Estimated by a model fitted to DFT

RhTe(10-11)/CaF2(111); ML-predicted r2SCAN+rVV10 (remark: this method failed a lab check: work of separation); work of separation: 0.5 J/m²
Rh(100)/Cu2ZnGeSe4(001); ML-predicted r2SCAN+rVV10 (remark: this method failed a lab check: work of separation); work of separation: 2 J/m²
Ni3C(11-23)/HfSi2(001); ML-predicted r2SCAN+rVV10; work of separation: 3.9 J/m²
Gd2BiO2(001)/ScNi2(110); ML-predicted r2SCAN+rVV10; work of separation: 2.7 J/m²